Estimated by a model fitted to DFT

At the ML-HSE06 level, a F interstitial next to a substitutional W impurity at the C site in 4H-silicon carbide shows a pair binding energy for Fermi energy at the valence band edge (isolated defects minus complex) of 0.03 eV.

At the surrogate HSE06 level, Ca on Al's site next to Nb on Al's site in alpha-Al2O3 [R-3c] shows a pair binding energy for Ca(Al)• + Nb(Al)•• -> (Ca(Al)–Nb(Al))••• (isolated defects minus complex) of -0.14 eV.